compound, symmetry, functional, result
Co2Ga4Sn3, "C2/m, no. 12", ML-r²SCAN, formation energy 0.03 eV per atom
BaPrSn2S6, Pmc21, ML-r2SCAN+rVV10, mean linear thermal expansion at 300 K 12.8 ppm/K
Pd(001) in contact with LiAlO2(100), -, ML-r2SCAN+rVV10 with HSE06 band edges, electron barrier 2.80 eV
Cs2I6Pt, "Fm-3m, no. 225", ML-r2SCAN+rVV10, hole mass 1.20 m_e